At the ML-r2SCAN+rVV10 level, the Mn$_3$P$_2$Se$_6$ bilayer (remark: this method failed a lab check) shows a work of separation of 0.294 J/m².

At the ML-r2SCAN+rVV10 level, the ZrTiTe$_4$ bilayer (remark: this method failed a lab check) shows a work of separation of 0.343 J/m².

At the ML-r2SCAN+rVV10 level, bilayer TiTeSe (remark: this method failed a lab check) shows a work of separation of 0.331 J/m².

According to ML-r2SCAN+rVV10, the Li$_2$Sn(SH)$_6$ bilayer (remark: this method failed a lab check) has a work of separation of 0.261 J/m².